Estimates for ideal, clean interfaces

[estimated r2SCAN+rVV10] Ga(010)/NiSi2(111) interface (remark: this method has passed no lab check, and failed one on pairs that react): interfacial work of separation = 2.02 J m-2